A fitted model's guesses for possibly hypothetical materials:

When V_Ge in rhombohedral LiGePBa (R3m) is calculated with ML-r2SCAN with HSE06 band edges (remark: further charges may be stable), the charge-state transition level (−/0) referenced to the VBM is 0.42 eV.
When the (3 1 0) surface plane of orthorhombic CoNi3F8 (C222) is calculated with ML-r2SCAN+U, the VBM depth below vacuum is 6.93 eV.
We ran ML-HSE06 + spin-orbit coupling on the GaAs0.5P0.4375Sb0.0625/ZnMgS (87.5% Zn) interface, (001) orientation, at the in-plane lattice constant of Hg0.375Mg0.625S (remark: this method failed a lab check) and found that its valence band lineup (GaAs0.5P0.4375Sb0.0625 measured from Zn0.875Mg0.125S) is 1.39 eV.
When the (11-22) surface plane of hexagonal Sr5Ge3C (P6_3/mcm) is calculated with ML-r²SCAN, the work function Φ is 2.68 eV.